Estimates from a network trained on simulations.

ML-r2SCAN+rVV10 gives amorphous Si–Sn–O (18.7 at.% Si, 14.7 at.% Sn and 66.7 at.% O) (remark: a learned potential made the glass) a formation energy relative to the pure elements of -2.4 eV per atom.
ML-r2SCAN+rVV10 predicts that amorphous Ta–Si–Zr–O (17.1 at.% Ta, 10.1 at.% Si, 3.4 at.% Zr and 69.5 at.% O) (remark: a learned potential made the glass) has a Young's modulus E of 81 GPa.
ML-r2SCAN gives a (101)-oriented Ba1 Hf1 P2 surface in I-42d a surface energy of 0.8 J m-2.
ML-r2SCAN with hybrid band edges gives the ML MoS2/amorphous Si0.6Sc0.4O1.8 interface (remark: a learned potential made the glass; this method failed a lab check) a conduction band offset of the insulator with respect to the semiconductor of 2.7 eV.
ML-r2SCAN gives the (01-12) surface of NiTiO3 in R-3 a C adsorption energy (r2SCAN) of 4.4 eV.
ML-r2SCAN+rVV10 gives amorphous Ge–Zr–Zn–Sn–O (10.8 at.% Ge, 10.8 at.% Zr, 7.5 at.% Zn, 6.8 at.% Sn and 64.2 at.% O) (remark: a learned potential made the glass) a material density of 5.4 g/cm^3.
ML-RPBE gives a (0001)-oriented Ag2 Mn5 Zn16 surface in P63/m a nitrogen adsorption energy calculated with the RPBE functional of 0.2 eV.
ML-r2SCAN+rVV10 gives a film of Ag(100) (Fm-3m) on BeS(110) (F-43m) (remark: this method failed a lab check) a work of interfacial separation of 0.5 J m-2.
ML-r2SCAN gives the (010) surface of MgAu2Al3 in Pmc21 a r²SCAN adsorption energy of H2O of -0.9 eV.
ML-r2SCAN+rVV10 with HSE06 band edges gives F-43m CdS(111)A on Fm-3m Na2Se(111) a valence band offset of the film with respect to the substrate of 0.3 eV.
ML-r2SCAN gives the amorphous SiO2–Rh3Zn interface (remark: a learned potential made the glass; this method failed a lab check) an effective work function of 4.4 eV.
ML-LDA gives the (11-20) surface of Hf3ScAlN3 in R3m a work function φ of 3.4 eV.